# A fitted model's guesses for materials that may not exist (not simulated directly)

ML-DFT (r2SCAN) run on cubic La5Y2ZnRe3O19 in Fm-3m, cubic finished: hole mass = 7 m_e
ML-DFT (r2SCAN) run on tetragonal Cs3Au2Br in P4/mmm, tetragonal finished: hole mass = 0.5 m_e
ML-r2SCAN+rVV10 run on cubic ScAl7O16 in Im-3, cubic finished: hole mass = 3.0 m_e
ML-DFT (r2SCAN) run on KNaCdS2 in P3m1 finished: hole mass = 1.6 m_e
ML-r2SCAN+rVV10 run on monoclinic C8H16O6S4Sn in C2/c, monoclinic finished: hole mass = 9 m_e
ML-r2SCAN+rVV10 run on monoclinic HfZrCl8 in P2, monoclinic finished: hole mass = 5 m_e
ML-r2SCAN+rVV10 run on AlCrO4F in Pnna finished: hole mass = 2.9 m_e
ML-DFT (r2SCAN) run on orthorhombic SrPbHf2O6 in Pmn2_1, orthorhombic finished: hole mass = 1.3 m_e
ML-DFT (r2SCAN) run on triclinic Er4(Sn4O10)(SeO4)4 in P-1, triclinic finished: hole mass = 8 m_e
ML-DFT (r2SCAN) run on Ga24TiSi5O48 in P2/m finished: hole mass = 8 m_e
ML-r2SCAN+rVV10 run on triclinic C12H18MnO4 in P-1, triclinic finished: hole mass = 26 m_e
ML-r2SCAN+rVV10 run on triclinic H29C16N12O7 in P-1, triclinic finished: hole mass = 13 m_e
ML-DFT (r2SCAN) run on triclinic La3MnMoPN5 in P-1, triclinic finished: hole mass = 2.7 m_e
ML-r2SCAN+rVV10 run on tetragonal Be4P3H8BrN10 in P4mm, tetragonal finished: hole mass = 2.4 m_e
ML-r2SCAN+rVV10 run on KNbBr6 in F-43m finished: hole mass = 1.5 m_e
ML-r2SCAN+rVV10 run on C6H5N3O in P21/c finished: hole mass = 6 m_e